Compound; Space group; Case; Theory; Remark; Transition level ε(0/1-) measured from the VBM [eV]
Al₂MgO₄; P2₁/m; Al(Mg); ML-HSE06; further charges may be stable; 6.00